Calculated results with some random noise added

approximate HSE06 gives lutetium on the hafnium site paired with a nitrogen atom occupying an oxygen site in monoclinic HfO2 (remark: the host may rearrange around Lu_Hf–N_O(+1)) a (+1/-2) level measured from the valence band maximum of 2.11 eV.
approximate HSE06 predicts that Si substituting for Al as a nearest neighbour of one Ga atom in place of a host Al atom in theta-Al2O3 [C2/m] has a binding energy evaluated at mid-gap of 0.32 eV.
approximate HSE06 gives P in place of one C atom next to interstitial H in 4H-SiC [P63mc] a ε(+2/0) referenced to the valence band edge of 1.07 eV.
approximate HSE06 gives a nearest-neighbor pair of Sb substituting for Si and substitutional Au on the Si sublattice in silicon (remark: at or just beyond a band edge in HSE06) a E_C − ε(-1/-2) of -0.49 eV.